ML-r²SCAN predicts that FeV6Mn2 (C2/m) has a predicted energy band gap of 0.00 eV.
ML-r²SCAN predicts that Sr2Au3AgGa4 (P-4m2) has a bulk modulus of 75 GPa.